## FeSe6Ta2 in P-1, (1 0 0) slab
ML-DFT-r2SCAN results
E_vac − EF: 5.30 eV

## Pa8S17Ti in C2/m, (1 1 0) slab
ML-DFT-r2SCAN results
E_vac − EF: 4.17 eV

## Al3IrP4 in P-3m1, (10-10) slab
ML-DFT-r2SCAN results
E_vac − EF: 4.91 eV

## AsBiHf in I4/mmm, (0 0 1) slab
ML-DFT-r2SCAN results
E_vac − EF: 4.46 eV

## NiRu in Cmcm, (1 0 0) slab
ML-RPBE results
E_vac − EF: 4.74 eV

## GeN9Ti3W6Y2 in I4/mmm, (0 0 1) slab
ML-DFT-r2SCAN results
E_vac − EF: 3.42 eV

## AlCo5Hf in P4/mmm, (0 0 1) slab
ML-DFT-r2SCAN results
E_vac − EF: 4.30 eV

## Bi2Ga3O8V3 in C2/m, (1 1 -1) slab
ML-DFT-r2SCAN results
E_vac − EF: 4.07 eV

## Ca2O6SrTiV in Cmmm, (0 2 1) slab
ML-DFT-r2SCAN results
E_vac − EF: 2.38 eV

## O19Os6Sr4 in I23, (3 0 1) slab
ML-DFT-r2SCAN results
E_vac − EF: 4.87 eV

## SSbSc2 in Pnma, (1 0 1) slab
ML-DFT-r2SCAN results
E_vac − EF: 3.70 eV

## IrSb2Sr in Cmc21, (0 1 0) slab
ML-DFT-r2SCAN results
E_vac − EF: 3.99 eV